Estimated by a model fitted to DFT

* zinc-blende BAs, Si on the B site paired with Sn on the B site: ML-HSE06 (remark: shallow levels aren't counted) location of ε(+1/0) above the valence band edge 1.81 eV
* LaAlO3, Mo in interstitial configuration with charge +4, rhombohedral: estimated r2SCAN activation energy for migration 2.36 eV
* NiSi, Si-site Co with an adjacent Si vacancy, orthorhombic: ML-r2SCAN migration barrier 1.77 eV
* Si3N4, +1 state of interstitial Y atoms, β-phase: ML-estimated r2SCAN energy barrier for diffusion (excluding formation) 0.28 eV
* diamond cubic Si [Fd-3m], nearest-neighbor pair of Ga in place of one Si atom and Al at a Si site: surrogate HSE06 binding energy at E_F = mid-gap -0.38 eV
* h-BN, C on N's site next to Ca on B's site: ML-HSE06 binding energy of the complex formed via C_N(+1) + Ca_B(+1) → C_N–Ca_B(+2) 1.88 eV
* α-quartz SiO2, one Re atom in place of a host Si atom next to the As_Si substitutional defect: ML-HSE06 fixed-charge binding energy (q = -2) 0.28 eV
* Si2N2O [Cmc21], C migration by the interstitial mechanism, orthorhombic, charge -2: surrogate HSE06 migration energy 1.94 eV
* wurtzite AlN [P63mc], single Hf atom replacing Al adjacent to one Si atom in place of a host N atom: surrogate HSE06 pair binding energy at total charge +3 -0.52 eV
* wurtzite BeO, Cl_O–V_O pair, q = +3: ML-estimated r2SCAN migration barrier 2.75 eV
* CaF2 [Fm-3m], nearest-neighbor pair of interstitial hydrogen and an antimony atom occupying a calcium site: surrogate HSE06 charge-conserving binding energy for Sb_Ca(-3) + H_i(-1) → Sb_Ca–H_i(-4) -0.45 eV
* bcc Mo, Mo-site Nb with an adjacent Mo vacancy: ML-r2SCAN kinetic barrier to long-range diffusion 1.5 eV